| compound | symmetry | functional | result |
|---|---|---|---|
| K<sub>6</sub>Rb<sub>5</sub>Ba<sub>3</sub>IO<sub>24</sub> | No. 38 | ML-r2SCAN+SOC | spin-splitting parameter α of the valence band 0.0568 eV Å |
| ordered CaGa<sub>0.75</sub>Al<sub>0.25</sub> | No. 25 | ML-r²SCAN | ε<sub>2</sub> at 0.75 eV excluding the intraband (Drude) term 14.0 |
| VAg<sub>3</sub>In<sub>2</sub> | No. 123 | ML-r²SCAN | R at the reflectance dip 61.9 % |
| GeS<sub>4</sub> | No. 81 | ML-r²SCAN | maximum piezoelectric energy-harvesting figure of merit (FOM) 0.21 GPa |
| H2Cu5Ga3 | P-4m2 | ML-r²SCAN | ε<sub>2</sub> at 1 eV excluding the intraband (Drude) term 27.5 |
| Tl2Mo4O13 | R3 | ML-r²SCAN | atomization energy per atom 5.24 eV atom⁻¹ |
| HfNbCrMn | P4mm | ML-r²SCAN | average sound velocity 2.72 km s⁻¹ |
| VTe<sub>4</sub> | No. 124 | ML-r2SCAN+rVV10 | ε<sub>2</sub> at 0.5 eV excluding the intraband (Drude) term 14.8 |
| Ca<sub>2</sub>HfRuN<sub>4</sub> | No. 10 | ML-r²SCAN | reflectance at 550 nm 32.3 % |
| Mn<sub>4</sub>SnS<sub>8</sub> | No. 22 | ML-r²SCAN | elastic stiffness constant C<sub>12</sub> 19 GPa |
| Mg<sub>3</sub>Pt<sub>2</sub>Al<sub>4</sub> | No. 164 | ML-r²SCAN | ε<sub>2</sub> at 2 eV excluding the intraband (Drude) term 15.8 |
| ZrTaP | No. 139 | ML-r²SCAN | resistivity–mean free path product along the best axis 13.9 ×10⁻¹⁶ Ω m² |
| Th<sub>2</sub>AlS | No. 166 | ML-r²SCAN | atomization energy per atom 5.69 eV atom⁻¹ |
| Sr<sub>2</sub>Pd<sub>3</sub>IrGe<sub>4</sub> | No. 115 | ML-r²SCAN | absorptive part ε<sub>2</sub> of the interband dielectric function averaged from 800 to 2500 nm 39.1 |
| AgAlIrMn5 | I4/mmm | ML-r²SCAN | solar absorptance of an opaque sample 43.8 % |
| Au<sub>2</sub>HfGe | No. 63 | ML-r²SCAN | ε<sub>2</sub> at 1.25 eV excluding the intraband (Drude) term 27.5 |